Predictions of a model fitted to DFT

Sr2PbO4-type Mn$_{2}$GeO$_{4}$ by ML-HSE06 => refr. index 2.0
Ba$_{6}$Fe$_{5}$O$_{15}$ (space group R32, No. 155) by ML-HSE06 => refr. index 2.3
PrAlTeO$_{6}$ (space group P$\bar{3}$1c, No. 163) by ML-HSE06 => refr. index 1.8
Tl$_{2}$AlF$_{5}$ (space group Cmcm, No. 63) by ML-HSE06 => refr. index 1.66
Ca$_{2}$Hf$_{2}$SiGeO$_{10}$ (space group C2/c, No. 15) by ML-HSE06 => refr. index 1.8
Ag2Mg(SeO4)2 (space group I-4) by ML-HSE06 => refr. index 1.7
ScVB$_{2}$P$_{4}$O$_{17}$ (space group Cc, No. 9) by ML-HSE06 => refr. index 1.7
Mg$_{3}$N$_{2}$ (space group C2/m, No. 12) by ML-HSE06 => refr. index 2.2
NaSnSe$_{3}$ (space group P$\bar{1}$, No. 2) by ML-r²SCAN and r²SCAN+rVV10 => refr. index 2.6
RbMoSbO$_{6}$ (space group P4$_{1}$, No. 76) by ML-r2SCAN => refr. index 2.0
N$_{2}$O$_{3}$ (space group C2/c, No. 15) by ML-PBEsol+U => refr. index 1.7
LiSrN (space group P4$_{2}$/mmc, No. 131) by ML-HSE06 => refr. index 2.3